Estimated by a model fitted to DFT

Fe (110) (Im-3m) on a NdMg2 (110) (Fd-3m) substrate was studied in surrogate r2SCAN+rVV10, where its interface separation energy equals 2.89 J m⁻².
Within surrogate r2SCAN+rVV10, ZnSe (111)A (F-43m) on a La2O2S (0001) (P-3m1) substrate is found to have an interface separation energy of 0.89 J m⁻².
Within surrogate r2SCAN+rVV10, NbSe2 (0001) (P63/mmc) on a NiF2 (100) (P42/mnm) substrate (remark: this method failed a lab check: work of separation) is found to have an interface separation energy of 0.33 J m⁻².
Within surrogate r2SCAN+rVV10, Ga (111) (Cmce) on a MnAs (10-10) (P63/mmc) substrate is found to have an interface separation energy of 1.37 J m⁻².
MoSi2 (101) (I4/mmm) on a SrCl2 (111) (Fm-3m) substrate was studied in surrogate r2SCAN+rVV10 (remark: this method failed a lab check: work of separation), where its interface separation energy equals 0.29 J m⁻².
GaN (100) (F-43m) on a BeO2H2 (001) (P212121) substrate was studied in surrogate r2SCAN+rVV10, where its interface separation energy equals 4.2 J m⁻².
Within surrogate r2SCAN+rVV10, P63/mmc NbSe2(0001) on P63/m Si3N4(10-10) (remark: this method failed a lab check: work of separation) is found to have an interface separation energy of 0.78 J m⁻².
Ag2F (10-10) (P-3m1) on a TaNi2 (110) (I4/mmm) substrate was studied in surrogate r2SCAN+rVV10, where its interface separation energy equals 2.72 J m⁻².
Y(0001) on AlF3(11−20) (rhombohedral trifluoride structure) was studied in surrogate r2SCAN+rVV10 (remark: this method failed a lab check: a work of adhesion's change between two substrates), where its work of interfacial separation per unit area equals 1.09 J m⁻².
Within surrogate r2SCAN+rVV10, Co2MnSn (100) (Fm-3m) on a BaO (100) (Fm-3m) substrate (remark: this method failed a lab check: work of separation) is found to have an interface separation energy of 1.37 J m⁻².
Within surrogate r2SCAN+rVV10, TiAl3 (101) (I4/mmm) on a RuTe2 (100) (Pa-3) substrate (remark: this method failed a lab check: work of separation) is found to have an interface separation energy of 2.25 J m⁻².
TaN (10-10) (P-6m2) on a TaC (100) (Fm-3m) substrate was studied in surrogate r2SCAN+rVV10, where its interface separation energy equals 1.31 J m⁻².
Pa (110) (I4/mmm) on a Hf3AlN (001) (Cmcm) substrate was studied in surrogate r2SCAN+rVV10, where its interface separation energy equals 3.69 J m⁻².
K(110) on NbSi2(0001) (C40 structure) was studied in surrogate r2SCAN+rVV10 (remark: this method has passed no lab check, and failed one on pairs that react), where its work of interfacial separation per unit area equals 0.93 J m⁻².
Cu (111) (Fm-3m) on a NbB2 (10-11) (P6/mmm) substrate was studied in surrogate r2SCAN+rVV10, where its interface separation energy equals 3.18 J m⁻².
Within surrogate r2SCAN+rVV10, Zr (0001) on top of NiGe (111) (remark: this method has passed no lab check, and failed one on pairs that react) is found to have a work of interfacial separation per unit area of 3.71 J m⁻².
MgAl2O4 (100) (Fd-3m) on a SnF4 (001) (I4/mmm) substrate was studied in surrogate r2SCAN+rVV10, where its interface separation energy equals 2.16 J m⁻².
P63/mmc BaAgSb(0001) on R-3c Ga2O3(0001) was studied in surrogate r2SCAN+rVV10, where its interface separation energy equals 1.03 J m⁻².
Pnma TiB(210) on P6/mmm YCo5(11-21) was studied in surrogate r2SCAN+rVV10, where its interface separation energy equals 4.45 J m⁻².
I4/mmm Y2BiO2(001) on P4/nmm WO3(001) was studied in surrogate r2SCAN+rVV10 (remark: this method failed a lab check: work of separation), where its interface separation energy equals 2.85 J m⁻².
Within surrogate r2SCAN+rVV10, I41md NbAs(101) on P4/mbm Mo3B2(110) is found to have an interface separation energy of 4.09 J m⁻².
Within surrogate r2SCAN+rVV10, Ni3Sn4 (20-1) (C2/m) on an YbSi2 (11-20) (P6/mmm) substrate is found to have an interface separation energy of 1.92 J m⁻².
Within surrogate r2SCAN+rVV10, Ce (001) on top of CdF2 (111) (remark: this method failed a lab check: a work of adhesion's change between two substrates) is found to have a work of interfacial separation per unit area of 2.59 J m⁻².
Within surrogate r2SCAN+rVV10, Cr (110) on top of polar orthorhombic hafnia-structured ZrO2 (100) (remark: this method failed a lab check: a work of adhesion's change between two substrates) is found to have a work of interfacial separation per unit area of 2.23 J m⁻².
Within surrogate r2SCAN+rVV10, Cmcm Y3Ge4(001) on P6/mmm AlB2(10-11) is found to have an interface separation energy of 1.76 J m⁻².
YSi2 (10-10) (P6/mmm) on a W (100) (Pm-3n) substrate was studied in surrogate r2SCAN+rVV10, where its interface separation energy equals 4.18 J m⁻².
YPtSb (110) (F-43m) on a GdScO3 (100) (Pnma) substrate was studied in surrogate r2SCAN+rVV10, where its interface separation energy equals 1.16 J m⁻².
Within surrogate r2SCAN+rVV10, Pnma Pd3B(001) on P42/mnm IrO2(100) is found to have an interface separation energy of 2.55 J m⁻².
Within surrogate r2SCAN+rVV10, NbN (100) (Fm-3m) on a ZnIn2Te4 (001) (I-4) substrate (remark: this method failed a lab check: work of separation) is found to have an interface separation energy of 1.23 J m⁻².
Fm-3m K2Te(110) on Fm-3m Li3Sb(110) was studied in surrogate r2SCAN+rVV10, where its interface separation energy equals 0.45 J m⁻².
FePd (001) (P4/mmm) on a CaZrO3 (100) (Pnma) substrate was studied in surrogate r2SCAN+rVV10 (remark: this method failed a lab check: work of separation), where its interface separation energy equals 1.99 J m⁻².
I4/mmm ZrH2(101) on P6222 NbGe2(10-10) was studied in surrogate r2SCAN+rVV10, where its interface separation energy equals 2.26 J m⁻².